Properties predicted by machine learning for materials that may not exist (not calculations):

Formula  Space group  Functional  T_Debye [K]
orthorhombic Ca2Zn22In6Ga3  Pmmm  ML-r²SCAN  246
monoclinic C4H2CsIr3O4  P21/c  ML-r²SCAN+rVV10  204
tetragonal Ga4N5  I4/m  ML-r²SCAN  578
monoclinic HfCoP4  P2/m  ML-r²SCAN  503
ScTa7O19  P-6c2  ML-r²SCAN  383
rhombohedral MnIn2GeO6  R3  ML-r²SCAN+U+rVV10  477
tetragonal BaCa6MgZr8Se24  P41  ML-r²SCAN+rVV10  240
monoclinic Y2ScHfC4  P2/m  ML-r²SCAN  546
NaPdF6  P-1  ML-r²SCAN  255
orthorhombic SrPd5Ge2  Immm  ML-r²SCAN  283
hexagonal Hf2SnC (hafnium tin carbide)  P63/mmc  ML-r²SCAN  362
trigonal ThSc6Ti3Ge3C4  P3m1  ML-r²SCAN  484
trigonal CePdF6  P-31c  ML-r²SCAN  254
triclinic Cu2C4Zr2H4SI2  P-1  ML-r²SCAN+rVV10  237
tetragonal Ce3HfTa2Ga3Hg  P4/nmm  ML-r²SCAN  224
monoclinic FrSc3SiNO6  C2/m  ML-r²SCAN  445